Crystal & Method & Remark & EWF [eV] \\
\hline
a-ZrO₂/Bi₃Ir interface, interfacial oxygen 7 nm⁻² & ML-r2SCAN & a learned potential made the glass; this method failed a lab check & 4.91 \\
a-HfO₂/largely disordered PbTa interface & ML-r2SCAN & a learned potential made the glass; this method failed a lab check & 4.01 \\
a-ZrO₂/RhCo interface & ML-r2SCAN & a learned potential made the glass; this method failed a lab check & 4.67 \\
a-HfO₂/crystalline Ir₃Sc interface & ML-r2SCAN & a learned potential made the glass; this method failed a lab check & 4.34 \\
a-HfSiO₄/Hf₃Pt interface & ML-r2SCAN & a learned potential made the glass; this method failed a lab check & 3.90 \\
a-HfO₂/RhTl interface & ML-r2SCAN & a learned potential made the glass; this method failed a lab check & 4.09 \\
a-Al₂O₃/WCd interface & ML-r2SCAN & a learned potential made the glass; this method failed a lab check & 3.95 \\
a-SiO₂/MgAl interface & ML-r2SCAN & a learned potential made the glass; this method failed a lab check & 3.47 \\
a-Al₂O₃/crystalline Si₃Sr interface & ML-r2SCAN & a learned potential made the glass; this method failed a lab check & 3.41 \\
a-Al₂O₃/Hf₃Lu interface & ML-r2SCAN & a learned potential made the glass; this method failed a lab check & 3.53 \\
a-Al₂O₃/Pt₃Sc interface & ML-r2SCAN & a learned potential made the glass; this method failed a lab check & 4.67 \\
Cd3Mo on amorphous Al2O3 & ML-r2SCAN & a learned potential made the glass; this method failed a lab check & 3.89 \\